Calculated results with some random noise added

θ-aluminium oxide, migration of the Ga interstitial, 3+ charge state
functional: approximate r²SCAN
[0 1 0] migration barrier: 0.77 eV

wurtzite aluminum nitride [No. 186], B–Sc complex (B_Al–Sc_Al)
functional: approximate HSE06
Eb for B_Al^{+} + Sc_Al^{0} ⇌ (B_Al-Sc_Al)^{+} (positive = bound): 0 eV

hexagonal gallium(III) nitride, Ca–P complex (Ca_Ga–P_N)
functional: approximate HSE06
remark: Ca_Ga–P_N(+5) can rearrange into a lower defect; Ca_Ga–P_N(+5) may not be converged; Ca_Ga–P_N can rearrange into a lower defect
Eb for Ca_Ga^{+} + P_N^{+} + 3 h⁺ ⇌ (Ca_Ga-P_N)^{5+} (positive = bound): 2.52 eV

ordered Hf0.5Zr0.5O2 [No. 7], C–Ti complex (C_O–Ti_Hf), ordered alloy
functional: approximate HSE06
remark: some electrons of C_O–Ti_Hf(-3) may be the host's own
Eb for C_O^{2-} + Ti_Hf^{-} ⇌ (C_O-Ti_Hf)^{3-} (positive = bound): -0.59 eV